# Approximate values from a learned model (not first-principles results)

Q: What does ML-r²SCAN+rVV10 with HSE06 band edges give for an AuZn(111)/MgO(100) Schottky contact (remark: this method failed a lab check)?
A: The Schottky barrier to the conduction band is 3.36 eV.

Q: What does ML-r²SCAN+rVV10 with HSE06 band edges give for a Nb3Pt(110)/CaZn2P2(0001) Schottky contact (remark: this method failed a lab check)?
A: The Schottky barrier to the conduction band is 0.75 eV.

Task: estimate the ML-r²SCAN+rVV10 with HSE06 band edges result for a Nb3Sn(100)/MgO(100) Schottky contact, lattice match 2 (remark: this method failed a lab check).
Answer: Schottky barrier to the conduction band 2.64 eV

Q: What does ML-r²SCAN+rVV10 with HSE06 band edges give for Im-3m Mo(100) on C2/c GdNbO4(110) (remark: this method failed a lab check; 4f levels left out)?
A: The Schottky barrier to the conduction band is 1.08 eV.

Q: What does ML-r²SCAN+rVV10 with HSE06 band edges give for an YB6(111)/NaCl(100) Schottky contact (remark: this method failed a lab check)?
A: The Schottky barrier to the conduction band is 2.49 eV.

Q: What does ML-r²SCAN+rVV10 with HSE06 band edges give for a Pd3Sn(111)/ZnSe(110) Schottky contact (remark: this method failed a lab check)?
A: The Schottky barrier to the conduction band is 0.91 eV.

Q: What does ML-r²SCAN+rVV10 with HSE06 band edges give for a ZrSi(001)/CaMg2As2(10-11) Schottky contact (remark: this method failed a lab check)?
A: The Schottky barrier to the conduction band is 0.82 eV.

Task: estimate the ML-r²SCAN+rVV10 with HSE06 band edges result for a Ti(0001)/GaP(100) Schottky contact (remark: this method failed a lab check).
Answer: Schottky barrier to the conduction band 1.45 eV

Task: estimate the ML-r²SCAN+rVV10 with HSE06 band edges result for an Er(10-10)/AlP(110) Schottky contact (remark: this method failed a lab check; 4f levels left out).
Answer: Schottky barrier to the conduction band 0.53 eV

Q: What does ML-r²SCAN+rVV10 with HSE06 band edges give for a Cu(111)/AgCuS(100) Schottky contact (remark: this method failed a lab check)?
A: The Schottky barrier to the conduction band is 0.57 eV.

Task: estimate the ML-r²SCAN+rVV10 with HSE06 band edges result for Fd-3m YIr2(111) on R-3m Sr3P2O8(0001) (remark: this method failed a lab check).
Answer: Schottky barrier to the conduction band 2.35 eV

Task: estimate the ML-r²SCAN+rVV10 with HSE06 band edges result for an YB6(111)/LiCoO2(0001) Schottky contact, lattice match 2 (remark: this method failed a lab check).
Answer: Schottky barrier to the conduction band 2.19 eV

Q: What does ML-r²SCAN+rVV10 with HSE06 band edges give for a ZrN(100)/SrCuAs(10-10) Schottky contact (remark: this method failed a lab check)?
A: The Schottky barrier to the conduction band is 0.33 eV.

Task: estimate the ML-r²SCAN+rVV10 with HSE06 band edges result for a Mo2C(101)/Li2Te(111) Schottky contact (remark: this method failed a lab check).
Answer: Schottky barrier to the conduction band 0.89 eV

Q: What does ML-r²SCAN+rVV10 with HSE06 band edges give for an YB12(110)/InSe(0001) (P-6m2) Schottky contact (remark: this method failed a lab check)?
A: The Schottky barrier to the conduction band is 0.21 eV.

Task: estimate the ML-r²SCAN+rVV10 with HSE06 band edges result for a LaRh2(111)/PdS2(001) Schottky contact (remark: this method failed a lab check).
Answer: Schottky barrier to the conduction band 0.33 eV